These calculated values have been blurred a little, so none is exact

We ran approximate DFT-HSE06 on the Cᵢ-Sc_Si complex in 4H-silicon carbide and found that its acceptor ionization energy (0/-) is 2.46 eV.

We ran approximate DFT-HSE06 on the W_Hf-Ca_Hf complex in monoclinic hafnium oxide (remark: the host may rearrange around Ca_Hf–W_Hf(+2)) and found that its (2+/0) level relative to the valence band maximum is 0.47 eV.